Estimated by a model fitted to DFT

Q: What does ML-estimated r2SCAN+rVV10 give for cubic Mo(100) deposited on cubic Li₃Sb(100) (remark: this method failed a lab check: work of separation)?
A: The ideal work of separation (W_sep) is 2.14 J m⁻².

Task: estimate the ML-estimated r2SCAN+rVV10 result for cubic TbZn(100) deposited on cubic ScPt(110).
Answer: ideal work of separation (W_sep) 2.65 J m⁻²

Q: What does ML-estimated r2SCAN+rVV10 give for hexagonal MoN(112̄0) deposited on cubic TaIr₃(111)?
A: The ideal work of separation (W_sep) is 4.47 J m⁻².

Task: estimate the ML-estimated r2SCAN+rVV10 result for cubic PtSn₂(110) deposited on hexagonal AlTi₄N₃(0001).
Answer: ideal work of separation (W_sep) 3.29 J m⁻²

Task: estimate the ML-estimated r2SCAN+rVV10 result for hexagonal Ru₇B₃(101̄0) deposited on orthorhombic InI(010) (remark: this method failed a lab check: work of separation).
Answer: ideal work of separation (W_sep) 1.62 J m⁻²

Task: estimate the ML-estimated r2SCAN+rVV10 result for tetragonal Ca₄Sb₂O(001) deposited on cubic RuSi(100).
Answer: ideal work of separation (W_sep) 2 J m⁻²

Q: What does ML-estimated r2SCAN+rVV10 give for tetragonal Cu₂ZnSiTe₄(001) deposited on cubic Cu₃TaTe₄(100)?
A: The ideal work of separation (W_sep) is 0.85 J m⁻².

Task: estimate the ML-estimated r2SCAN+rVV10 result for monoclinic Ba₂TiO₄(001) deposited on tetragonal NdSF(001).
Answer: ideal work of separation (W_sep) 0.68 J m⁻²